Zr9Zn6Ga2Pd [I4/mcm] by ML-r²SCAN => real relative permittivity (n² − k²) at 633 nm 0.4
CHf4P [I4_1md] by ML-r²SCAN => real relative permittivity (n² − k²) at 633 nm 3.4
AlSe2Y3 [C2/m] by ML-r2SCAN+rVV10 => real relative permittivity (n² − k²) at 633 nm 1.0
AgSn [R-3m] by ML-r²SCAN => real relative permittivity (n² − k²) at 633 nm -23.9
InSnPd4Rh4 [P4/mmm] by ML-r²SCAN => real relative permittivity (n² − k²) at 633 nm -10.7
BaAu2Ag5 [Immm] by ML-r²SCAN => real relative permittivity (n² − k²) at 633 nm -12.9
Ca2Pd3Ir2 [C2/m] by ML-r²SCAN => real relative permittivity (n² − k²) at 633 nm -4.4
AsGa2PtSr [I-4m2] by ML-r²SCAN => real relative permittivity (n² − k²) at 633 nm -0.4
Al4Au3CuY2 [P-4m2] by ML-r²SCAN => real relative permittivity (n² − k²) at 633 nm -6.5
CaSr2Cu2 [P4/mbm] by ML-r²SCAN => real relative permittivity (n² − k²) at 633 nm -8.6
GaNi4Si3Sr2 [P-4m2] by ML-r²SCAN => real relative permittivity (n² − k²) at 633 nm -7.5
Bi5Ge2La4 [P2/m] by ML-r²SCAN => real relative permittivity (n² − k²) at 633 nm -0.4
LaCu12Li [Fm-3c] by ML-r²SCAN => real relative permittivity (n² − k²) at 633 nm -10.3
Co4Ge4Ni4Sr [I4/mmm] by ML-r²SCAN => real relative permittivity (n² − k²) at 633 nm -4.3
CPd2Ta3Zn [P31m] by ML-r²SCAN => real relative permittivity (n² − k²) at 633 nm -0.1
Ge6La6Pd2Rh [I-42m] by ML-r²SCAN => real relative permittivity (n² − k²) at 633 nm 4.5
In3IrMg3Ni2 [P-62m] by ML-r²SCAN => real relative permittivity (n² − k²) at 633 nm -3.5
NbPScSe [Pmmm] by ML-r²SCAN => real relative permittivity (n² − k²) at 633 nm 4.6
Cu4LaZn8 [I4/mmm] by ML-r²SCAN => real relative permittivity (n² − k²) at 633 nm -11.7
Y5Sc4Sn4 [I4/m] by ML-r²SCAN => real relative permittivity (n² − k²) at 633 nm 2.2
AgLa7P4Sb2 [Pmc2_1] by ML-r2SCAN+rVV10 => real relative permittivity (n² − k²) at 633 nm 7.9
Cd2Sb2Zn [Immm] by ML-r2SCAN+rVV10 => real relative permittivity (n² − k²) at 633 nm 17.9
Y8Ti9Nb16Al4Zn3 [P42/mmc] by ML-r²SCAN => real relative permittivity (n² − k²) at 633 nm -4.6
PtSiTi [P-62m] by ML-r²SCAN => real relative permittivity (n² − k²) at 633 nm 5.1
La2IrPt4Al3 [P-4m2] by ML-r²SCAN => real relative permittivity (n² − k²) at 633 nm -4.5
Ni8Sn3V8Zn [R-3m] by ML-r²SCAN => real relative permittivity (n² − k²) at 633 nm 7.9
HfCrNbPt [P4mm] by ML-r²SCAN => real relative permittivity (n² − k²) at 633 nm 1.9
In3Sc2Zr4 [P-3m1] by ML-r²SCAN => real relative permittivity (n² − k²) at 633 nm 1.6
Hf2MnNi [Fm-3m] by ML-r²SCAN => real relative permittivity (n² − k²) at 633 nm 4.8
Ag4Al3Ba2Zn [P-4m2] by ML-r²SCAN => real relative permittivity (n² − k²) at 633 nm -12.1
Cu2In3La3Ni [P-62m] by ML-r²SCAN => real relative permittivity (n² − k²) at 633 nm -1.1
Mg13Zn3 [R-3c] by ML-r²SCAN => real relative permittivity (n² − k²) at 633 nm -34.1